Within ML-DFT-r2SCAN, the (10-10) surface of W3Mo (space group R-3m) is found to have a work function of 4.4 eV.